Task: estimate the ML-r2SCAN+rVV10 with HSE06 band edges result for the tetragonal CuBSe2(101)/chalcopyrite CuBS2(110) heterojunction.
Answer: hole barrier from CuBSe2 into CuBS2 0.88 eV

Task: estimate the ML-r2SCAN+rVV10 with HSE06 band edges result for the cubic yttrium oxide (110)/YGaS3(100) [Pnma] heterojunction, coincidence cell 2.
Answer: hole barrier from Y2O3 into YGaS3 -1.13 eV

Q: What does ML-r2SCAN+rVV10 with HSE06 band edges give for the rhombohedral RbTmO2(0001)/monoclinic arsenic trisulfide (010) heterojunction (remark: 4f levels left out)?
A: The hole barrier from RbTmO2 into As2S3 is 1.42 eV.

Task: estimate the ML-r2SCAN+rVV10 with HSE06 band edges result for the monoclinic strontium metaniobate (010)/monoclinic ditellurium pentoxide (10-1) heterojunction, coincidence cell 2.
Answer: hole barrier from SrNb2O6 into Te2O5 -0.14 eV

Task: estimate the ML-r2SCAN+rVV10 with HSE06 band edges result for the cubic SiGe(110)/tetragonal AlInAs2(100) [zincblende (110)] heterojunction.
Answer: hole barrier from SiGe into AlInAs2 0.64 eV

Q: What does ML-r2SCAN+rVV10 with HSE06 band edges give for the tetragonal barium orthoplumbate (001)/tetragonal palladium(II) selenide (001) heterojunction?
A: The hole barrier from Ba2PbO4 into PdSe is -1.33 eV.

Task: estimate the ML-r2SCAN+rVV10 with HSE06 band edges result for the bixbyite lutetium oxide (110)/γ-Sr2GeSe4(100) heterojunction.
Answer: hole barrier from Lu2O3 into Sr2GeSe4 -0.92 eV

Task: estimate the ML-r2SCAN+rVV10 with HSE06 band edges result for the cubic strontium selenide (100)/tetragonal iron trigallide (001) heterojunction, coincidence cell 3.
Answer: hole barrier from SrSe into FeGa3 -1.44 eV

Task: estimate the ML-r2SCAN+rVV10 with HSE06 band edges result for the tin selenide (010) [Cmcm]/quartz-type aluminum arsenate (10-12) heterojunction, coincidence cell 2.
Answer: hole barrier from SnSe into AlAsO4 4.26 eV

Task: estimate the ML-r2SCAN+rVV10 with HSE06 band edges result for the β-BiF3(010)/cubic silicon(110) heterojunction, coincidence cell 2.
Answer: hole barrier from BiF3 into Si -4.12 eV

Q: What does ML-r2SCAN+rVV10 with HSE06 band edges give for Cmcm Sr3Sn2O7(100) on P63/mmc BN(0001)?
A: The hole barrier from Sr3Sn2O7 into BN is 1.28 eV.

Task: estimate the ML-r2SCAN+rVV10 with HSE06 band edges result for the rhombohedral barium hexafluoronickelate(IV) (10-10)/cubic rubidium hexachlorostannate (110) heterojunction.
Answer: hole barrier from BaNiF6 into Rb2SnCl6 -2.33 eV

Task: estimate the ML-r2SCAN+rVV10 with HSE06 band edges result for the bixbyite-type praseodymium(III) oxide (110)/rhombohedral germanium telluride (11-20) heterojunction (remark: 4f levels left out).
Answer: hole barrier from Pr2O3 into GeTe -2.99 eV

Task: estimate the ML-r2SCAN+rVV10 with HSE06 band edges result for the trigonal cadmium metaarsenate (10-11)/antiferroelectric lead zirconate (100) heterojunction.
Answer: hole barrier from CdAs2O6 into PbZrO3 -2.69 eV

Q: What does ML-r2SCAN+rVV10 with HSE06 band edges give for the trigonal praseodymium(III) oxide (01-11)/monoclinic bismuth oxide (010) heterojunction (remark: 4f levels left out)?
A: The hole barrier from Pr2O3 into Bi2O3 is -0.65 eV.

Q: What does ML-r2SCAN+rVV10 with HSE06 band edges give for the monoclinic arsenic trisulfide (010)/cubic barium fluoride (111) heterojunction?
A: The hole barrier from As2S3 into BaF2 is 2.97 eV.